Output of a DFT surrogate for real and hypothetical materials (not calculations)

compound	symmetry	functional	G-modulus [GPa]
HfVZn2	P3m1, trigonal	ML-DFT (r2SCAN)	60